La2ZrGa2 in P4/mbm; ML-r2SCAN; daylight transmission at 10 nm thickness 28.6 %
Li15La3Ir8Rh4 in Imma; ML-r2SCAN; daylight transmission at 10 nm thickness 26.4 %
GeSbTe2 in P2_1/m, monoclinic; ML-r2SCAN+rVV10; daylight transmission at 10 nm thickness 12.3 %
Y4GaSeS2 in P2/m, monoclinic; ML-r2SCAN; daylight transmission at 10 nm thickness 47.5 %
CaRhAs in P-62m; ML-r2SCAN; daylight transmission at 10 nm thickness 38.1 %
Cu2AgIn in P2_1/m, monoclinic; ML-r2SCAN; daylight transmission at 10 nm thickness 35.6 %
MgSnGeAu13 in Pnma; ML-r2SCAN; daylight transmission at 10 nm thickness 29.4 %
YZnAuSi2 in P-6c2, hexagonal; ML-r2SCAN; daylight transmission at 10 nm thickness 20.0 %
LaNiGa2 in Cmcm, orthorhombic; ML-r2SCAN; daylight transmission at 10 nm thickness 26.0 %
BaMgZnPt2 in I4mm; ML-r2SCAN; daylight transmission at 10 nm thickness 33.9 %
Zn9Cu20Ge5Ir6 in Fmm2, orthorhombic; ML-r2SCAN; daylight transmission at 10 nm thickness 25.1 %
BaPtZn in P6_3/mmc, hexagonal; ML-r2SCAN+rVV10; daylight transmission at 10 nm thickness 36.6 %
YCo2CuPd in Cmcm, orthorhombic; ML-r2SCAN; daylight transmission at 10 nm thickness 23.3 %
Sr2Zr4AgPd3 in P-4m2, tetragonal; ML-r2SCAN; daylight transmission at 10 nm thickness 32.7 %
MgZn2Au2Ga in Pmc21; ML-r2SCAN; daylight transmission at 10 nm thickness 18.0 %
CuPd2S2 in Ibam, orthorhombic; ML-r2SCAN; daylight transmission at 10 nm thickness 36.4 %